BrCa2NiO3 [P4/nmm]; ML-r2SCAN+U; wavelength at the reflectance minimum 611 nm